Estimated by a model fitted to DFT

| formula | functional | W_sep [J/m^2] |
|---|---|---|
| Pm-3m RuAl(100) on I41/amd Sn(101) | estimated r²SCAN+rVV10 | 4.04 |